Machine-learning estimates, not calculations

Within surrogate HSE06 hybrid DFT, an interstitial Co atom paired with an interstitial vanadium atom in rutile titanium dioxide is found to have a binding energy (positive if they attract) (Co_i(+1) + vanadium_i(0) → Co_i–vanadium_i(+1)) of 0.4 eV.

Within estimated HSE06, Ta on the C sublattice paired with the B_Si substitutional defect at nearest-neighbour distance in 4H-SiC is found to have a binding energy (positive if they attract) (B_Si(0) + Ta_C(+1) → B_Si–Ta_C(+1)) of 2.46 eV.

Within ML-predicted HSE06, the nearest-neighbour pair of the C_S substitutional defect and Ba occupying one Mo site in bulk 2H-MoS2 is found to have a binding energy of the -2 complex of 0.89 eV.

A complex of an extra O atom between lattice sites and an interstitial Mn atom at nearest-neighbour separation in monoclinic ZrO2 was studied in ML-HSE06, where its neutral binding energy equals 2.6 eV.

Within ML-estimated HSE06, the +3 state of N_P + V_P complex in GaP (zinc-blende) is found to have a diffusion barrier of 2.4 eV.

Within surrogate HSE06, Ru_int in the +2 charge state in Al2O3 (space group C2/m) (θ-phase) is found to have a migration barrier of 1.42 eV.

A complex of indium in place of one hafnium atom and interstitial sodium in monoclinic HfO2 (space group P21/c) was studied in ML-HSE06 (remark: shallow levels aren't counted), where its transition level for +1/0 relative to the VBM equals 0.33 eV.

Within surrogate HSE06, a complex of a V_Si vacancy and an extra, interstitial Co atom in Si-I is found to have a binding energy (positive if they attract) (Fermi level at the valence band's top) of 0.91 eV.

A nearest-neighbor pair of Y in place of one Hf atom and Sc at a Zr site in Hf0.5Zr0.5O2 in hafnia's polar orthorhombic form, with Hf and Zr in alternate (001) planes was studied in ML-estimated HSE06, where its binding energy (positive if they attract) (Fermi level at the conduction band's bottom) equals -0.14 eV.

Al on Si's site next to a vacancy of Si in alpha-quartz SiO2 (space group P3221) was studied in ML-HSE06, where its energy gain upon Al_Si(-1) + v_Si(-2) → Al_Si–v_Si(-3) equals -0.62 eV.

Within ML-estimated HSE06, B on Al's site next to Mn on Al's site in wurtzite AlN (space group P63mc) (remark: shallow levels aren't counted) is found to have an energy of the +2/+1 transition above the valence band top of 0.84 eV.

Substitutional Re on the Ga site and O substituting for N side by side in wurtzite GaN was studied in ML-HSE06 (remark: shallow levels aren't counted), where its transition level below conduction band (+2/+1) equals 1.43 eV.

Lu at a Ga site beside a K atom occupying an In site in InGaZnO4 (space group P2/m) (an ordered alloy) was studied in surrogate HSE06 (remark: shallow levels aren't counted), where its position of the +1/0 level above the VBM equals 0.28 eV.

The Fe_i-Na_i pair in germanium was studied in surrogate HSE06, where its Fermi-level-dependent binding energy at the conduction band's bottom equals 0.17 eV.

A single N interstitial and Sc at a site normally held by Mg side by side in rock-salt MgO was studied in ML-predicted HSE06, where its pair binding energy for a Fermi level at the conduction band's bottom equals 0.7 eV.

Within surrogate HSE06, Br_i in the 0 charge state in C (space group Fd-3m) (diamond-cubic) is found to have a rate-limiting migration barrier of 3.27 eV.

In on Si's site next to Ti on Si's site in HfSiO4 (space group I41/amd) was studied in surrogate HSE06, where its binding energy for In_Si(-1) + Ti_Si(0) → In_Si–Ti_Si(-1) equals 0.06 eV.

The first-neighbour pair formed by Be on the Zn sublattice and the Se-on-S substitution in zinc-blende ZnS (space group F-43m) was studied in estimated HSE06, where its charge-conserving binding energy for Be_Zn(0) + Se_S(+1) → Be_Zn–Se_S(+1) equals 0.24 eV.

Interstitial Lu [+3] in La2O3 (hexagonal) was studied in estimated r2SCAN, where its diffusion barrier equals 1.54 eV.

Migration of interstitial copper in GaAs (space group F-43m) (zinc-blende, charge +2) was studied in ML-HSE06, where its migration energy equals 0.45 eV.

Within ML-estimated HSE06, As on the O sublattice and substitutional Ti on the Sc site side by side in cubic Sc2O3 (space group Ia-3) (remark: shallow levels aren't counted) is found to have a transition level above valence band (0/-1) of 4.47 eV.

The nearest-neighbour pair of the O_N substitutional defect and a single K interstitial in h-BN (space group P63/mmc) was studied in estimated HSE06 (remark: shallow levels aren't counted), where its +1/0 transition level relative to the CBM (downward) equals 2.05 eV.

Within surrogate HSE06, Ca on La's site next to P on O's site in rhombohedral LaAlO3 is found to have a binding energy (positive if they attract) (Ca_La(-1) + P_O(+5) → Ca_La–P_O(+4)) of 1.41 eV.

Interstitial Pt in the +1 charge state in Ga2O3 (β-phase) was studied in ML-predicted HSE06, where its migration barrier equals 0.68 eV.

Ta on Sn's site next to interstitial Co in rutile SnO2 was studied in estimated HSE06 (remark: shallow levels aren't counted), where its +3/+2 transition level relative to the CBM (downward) equals 1.19 eV.

Co(i) in charge state 0 in InGaAs2 (space group P-4m2) (ordered zinc-blende) was studied in estimated HSE06, where its kinetic barrier to long-range diffusion equals 0.27 eV.

A nearest-neighbor pair of an iron interstitial and boron on the germanium site in zinc-blende SiGe (an ordered alloy) was studied in ML-predicted HSE06, where its energy released by the reaction B_Ge(-1) + Fe_i(+1) → B_Ge–Fe_i(0) equals 0.52 eV.

Interstitial Mn as a nearest neighbour of the Al-on-Si substitution in sinoite (Si2N2O) was studied in ML-estimated HSE06 (remark: shallow levels aren't counted), where its 0/-1 thermodynamic level (from VBM) equals 4.73 eV.

Within ML-HSE06, the +2 state of Zr_int in ZnO (wurtzite) is found to have a migration enthalpy of 1.08 eV.

A carbon atom occupying an oxygen site next to substitutional gallium on the oxygen sublattice in cuprite (Cu2O) was studied in ML-estimated HSE06, where its fixed-charge binding energy for C_O(0) + Ga_O(+1) + h⁺ → C_O–Ga_O(+2) equals 1.86 eV.